Estimates from a network trained on simulations for known or invented materials (not simulated directly).

ML-r²SCAN run on Fe6PdRh2Y3 [R-3m, #166] finished: estimated band gap = 0.00 eV
ML-r²SCAN run on MoHf2AuBi2 [P4mm] finished: intraband plasma frequency = 3.63 eV
ML-r²SCAN run on TiAs [I41/amd] finished: mean linear CTE at room temperature = 9.9 ×10⁻⁶ K⁻¹
ML-HSE06 run on Cd2Sn2SbAs3 [C2], Sb vacancy (remark: further charges may be stable) finished: charge-state transition level (-1/0) referenced to the VBM = 0.16 eV
ML-r2SCAN with hybrid band edges run on GaYO3–GaN interface (remark: a learned potential made the glass; this method failed a lab check) finished: conduction-edge offset (barrier for electrons) = 0.98 eV
ML-r2SCAN+rVV10 run on AuBi8Pt3(02-21) surface [P-3m1, #164] finished: surface formation energy = 0.73 J/m^2
ML-r2SCAN+rVV10 run on Au(01-12) surface [R-3c, #167] finished: surface formation energy = 1.22 J/m^2
ML-r²SCAN run on CoNi3 [P6_3/mmc, #194] finished: intraband plasma frequency = 6.32 eV
ML-r²SCAN run on Cr2MnC [Pnma] finished: electron-phonon resistivity at 300 K = 78 μΩ-cm
ML-r²SCAN run on largely disordered Tl/HfO2 stack (remark: a learned potential made the glass; this method failed a lab check) finished: Φm,eff = 3.89 eV
ML-HSE06 + SOC run on Si/In0.0625Al0.9375As0.5625P0.4375 on GaAs(001) (remark: this method failed a lab check) finished: conduction band offset Ec(In0.0625Al0.9375As0.5625P0.4375) − Ec(Si) = 0.49 eV
ML-r²SCAN run on N2W [P4_2/mnm, #136] finished: estimated band gap = 0.00 eV
ML-HSE06 run on Ba28Bi7O15S2Sb7Sn [Cmcm, #63] finished: optical dielectric constant = 7.12
ML-r²SCAN run on DyPd6Zr [P-3, #147] finished: enthalpy of formation = -0.86 eV per atom
ML-r²SCAN run on Bi2CdO4 [C222, #21] finished: estimated band gap = 2.40 eV
ML-HSE06 run on CoN10 [P-1, #2], Co monovacancy (remark: further charges may be stable) finished: charge-state transition level (0/+1) referenced to the VBM = 0.26 eV